Estimates for ideal, clean interfaces

{"compound": "monoclinic Co2Al9(001)/cubic SrTiO3(100) stack", "method": "ML-r2SCAN+rVV10", "remark": "this method failed a lab check: work of separation", "work of separation W_sep [J m⁻²]": 2.2}
{"compound": "hexagonal Hf5Si3(10-10)/orthorhombic YGe(111) stack", "method": "ML-r2SCAN+rVV10", "work of separation W_sep [J m⁻²]": 2.4}
{"compound": "ε-Ni3N(0001)/bct In(101) stack", "method": "ML-r2SCAN+rVV10", "work of separation W_sep [J m⁻²]": 2.8}
{"compound": "hexagonal HfB2(10-11)/spinel ZnRh2O4(110) stack", "method": "ML-r2SCAN+rVV10", "remark": "this method failed a lab check: work of separation", "work of separation W_sep [J m⁻²]": 4.1}
{"compound": "cubic LuNiSb(110)/sulvanite-type Cu3TaTe4(110) stack", "method": "ML-r2SCAN+rVV10", "work of separation W_sep [J m⁻²]": 1.2}
{"compound": "Fm-3m Pt(111) on F-43m AlSb(111)B", "method": "ML-r2SCAN+rVV10", "remark": "this method failed a lab check: work of separation", "work of separation W_sep [J m⁻²]": 3.4}
{"compound": "P63/mmc TaS2(0001) on I4/mmm Ba2ZrO4(001)", "method": "ML-r2SCAN+rVV10", "remark": "this method failed a lab check: work of separation", "work of separation W_sep [J m⁻²]": 0.6}
{"compound": "cubic FeRh(110)/cubic SrS(100) stack", "method": "ML-r2SCAN+rVV10", "remark": "this method failed a lab check: work of separation", "work of separation W_sep [J m⁻²]": 1.4}